Machine-learning estimates, not calculations

- β-Mo₂N(001)/orthorhombic PdGe(101) interface: ML-r²SCAN+rVV10 interfacial work of separation 2.78 J/m^2
- I4/mcm W2B(101) on Fm-3m Ca(100): ML-r²SCAN+rVV10 interfacial work of separation 2.28 J/m^2
- marcasite-type NiSb₂(101)/monoclinic CuNbO₃(110) interface: ML-r²SCAN+rVV10 (remark: this method failed a lab check: work of separation) interfacial work of separation 0.71 J/m^2
- hexagonal Nb₃Te₄(101̄0)/spinel MgSc₂S₄(100) interface: ML-r²SCAN+rVV10 (remark: this method failed a lab check: work of separation) interfacial work of separation 0.89 J/m^2
- trigonal Ti₂O(0001)/α-CdP₂(100) interface: ML-r²SCAN+rVV10 (remark: this method failed a lab check: work of separation) interfacial work of separation 2.17 J/m^2
- Fm-3m Co2FeAl(111) on P63/mmc MoTe2(0001): ML-r²SCAN+rVV10 (remark: this method failed a lab check: work of separation) interfacial work of separation 1.41 J/m^2
- Fd-3m HfW2(111) on R-3m MgAl2Se4(0001): ML-r²SCAN+rVV10 (remark: this method failed a lab check: work of separation) interfacial work of separation 1.05 J/m^2
- V(110) on TiAl-ended Ti3AlC(111) (antiperovskite structure): ML-r²SCAN+rVV10 (remark: this method has passed no lab check, and failed one on pairs that react) interfacial work of separation 4.78 J/m^2
- cubic Co₂MnGa(110)/rutile IrO₂(100) interface: ML-r²SCAN+rVV10 interfacial work of separation 3.66 J/m^2
- Pnma SrGd2O4(100) on F-43m BAs(111)B: ML-r²SCAN+rVV10 interfacial work of separation 1.41 J/m^2
- Ba(110) on HfSi(111) (FeB structure): ML-r²SCAN+rVV10 (remark: this method has passed no lab check, and failed one on pairs that react) interfacial work of separation 1.59 J/m^2
- rhombohedral Ba₂PCl(101̄4)/cubic CdTe(100) interface: ML-r²SCAN+rVV10 interfacial work of separation 0.86 J/m^2
- trigonal GeO₂(101̄1)/orthorhombic Ta₃I₇(001) interface: ML-r²SCAN+rVV10 interfacial work of separation 0.22 J/m^2
- hexagonal Hf₅Si₃(0001)/NaTl-type LiGa(111) interface: ML-r²SCAN+rVV10 interfacial work of separation 2.88 J/m^2
- cubic Pd₃Sn(110)/cubic Si(100) interface: ML-r²SCAN+rVV10 (remark: this method failed a lab check: work of separation) interfacial work of separation 3.56 J/m^2
- C40 TaGe₂(0001)/hexagonal MoC(112̄0) interface: ML-r²SCAN+rVV10 interfacial work of separation 3.76 J/m^2